ML-r2SCAN+rVV10 predicts that non-crystalline Si$_{18}$C$_{44}$N$_{18}$H$_{20}$ (1.994 g/cm3) (remark: a learned potential made the glass) has a formation energy of -0.06 eV per atom.